# A fitted model's guesses for possibly hypothetical materials

With ML-r²SCAN, we obtain for Si and Rh on each other's sites in RhSi4 (P3121) (charge: 0) a formation energy of a close antisite pair of 2.02 eV.

Calculations on Lu and Cu on each other's sites in LuCuS2 (Pnma) (charge: 0) with ML-r²SCAN yield a formation energy of a close antisite pair of 3.19 eV.

With ML-r²SCAN, we obtain for Pd and Sn on each other's sites in GaSn4PdAu (P-43n) (charge: 0) a formation energy of a close antisite pair of 1.43 eV.

Calculations on the (Ge_Hf + Hf_Ge) defect complex in orthorhombic HfGeO$_4$ (Cmmm) (charge: 0) with ML-r²SCAN yield a formation energy of a close antisite pair of 0.27 eV.